ML estimates for real and hypothetical materials.

Within ML-r2SCAN, a Sr4GaNbO8(20-1) slab (P21/c, No. 14) is found to have a specific surface energy of 0.92 J m-2.

a LuPd4VOS7(11-20) slab (R3m, No. 160) was studied in ML-r2SCAN, where its specific surface energy equals 0.67 J m-2.